- NaSr5GeSe5 (Cm): ML-r2SCAN+rVV10 ΔH_f (incl. SOC) -1.93 eV per atom